Estimated by a model fitted to DFT

* monoclinic HfO2, extra Cr atom between lattice sites adjacent to a single As atom replacing Hf: ML-predicted HSE06 (remark: shallow levels aren't counted) transition level above valence band (+5/+4) 0.9 eV